Surrogate-model predictions

According to estimated HSE06, K at a Hf site paired with a Na atom at an interstitial site in m-HfO2 has a pair binding energy (K_Hf(+1) + Na_i(+1) → K_Hf–Na_i(+2)) of 0.12 eV.
According to surrogate HSE06, a nearest-neighbor pair of a hydrogen atom at an interstitial site and silver at a germanium site in rutile GeO2 has a reaction energy gain for Ag_Ge(-2) + H_i(+1) → Ag_Ge–H_i(-1) of 1.52 eV.
According to estimated DFT-HSE06, a complex of a germanium vacancy and vanadium at an interstitial site in germanium has a pair binding energy for neutral pair from neutral constituents (energy cost of separating the pair) of 2.9 eV.
According to surrogate HSE06, Li on the Zn site paired with Zr on the In site in crystalline InGaZnO4, with Ga and Zn ordered in rows has a binding energy for all-neutral constituents of 2.82 eV.
At the ML-estimated HSE06 level, substitutional Ge on the Si sublattice paired with a Pt_C substitution in 3C-SiC shows a fixed-charge binding energy for Ge_Si(0) + Pt_C(+1) → Ge_Si–Pt_C(+1) of 0.2 eV.
At the ML-estimated HSE06 level, the Al_Zr-Na_i pair in monoclinic ZrO2 [P21/c] shows a binding energy with the Fermi level at the host's own trapped hole's level of 0.4 eV.
According to ML-predicted HSE06, a complex of As in place of one N atom and an Y_Ga substitution in alpha-GaN has a binding energy at E_F = mid-gap of -0.37 eV.
At the ML-predicted HSE06 level, the 1NN complex of one Na atom in an interstitial position with N on the B sublattice in hexagonal BN shows a pair binding energy (N_B(-1) + Na_i(-1) → N_B–Na_i(-2)) of 3.01 eV.
At the ML-predicted HSE06 level, a nearest-neighbor pair of zinc on the molybdenum site and an As_Mo substitution in bulk 2H-MoS2 shows a binding energy when E_F lies at mid-gap of 0.19 eV.
According to ML-estimated HSE06, the N interstitial directly beside a vacant Ti site in tetragonal SrTiO3 has an energy lowering upon pairing, v_Ti(-4) + N_i(+1) → v_Ti–N_i(-3) of 1.33 eV.
According to ML-estimated HSE06, C on O's site next to Nb on Al's site in α-Al2O3 has a complex binding energy, C_O(+6) + Nb_Al(+2) → C_O–Nb_Al(+8) of -3.27 eV.
According to ML-predicted HSE06, a complex of Sn replacing a Ga atom and Sr substituting for Ga in β-Ga2O3 has a binding energy (positive if they attract) (Sn_Ga(+1) + Sr_Ga(0) → Sn_Ga–Sr_Ga(+1)) of 0.11 eV.